| Compound | Space group | Functional | Elastic stiffness C13 [GPa] |
|---|---|---|---|
| Co2Fe3Sb(AsO4)6 | P1 | ML-r²SCAN+U | 92 |
| rhombohedral CuMgO12P3Ti | R3c | ML-r²SCAN | 91 |
| monoclinic Ba3In7Rh4 | C2/m | ML-r²SCAN | 42 |
| orthorhombic AgDyGeO2S5 | P2_12_12 | ML-r²SCAN+rVV10 and r²SCAN | 32 |
| TiVSe4 | R3m | ML-r²SCAN+rVV10 | 14 |
| orthorhombic AsLa2O2 | Pmm2 | ML-r²SCAN | 43 |
| LaAl2B2 | I4/mmm | ML-r²SCAN | 62 |
| Nb2CoPdCu2Al2 | P-4m2 | ML-r²SCAN | 159 |
| KFe(CO3)F | P-6c2 | ML-r²SCAN+U | 35 |
| orthorhombic GaHfS4Sc | Cmmm | ML-r²SCAN | 20 |
| tetragonal CoNiTi6 | I4/mmm | ML-r²SCAN | 100 |
| orthorhombic Ca2Ir2Rh | Immm | ML-r²SCAN | 57 |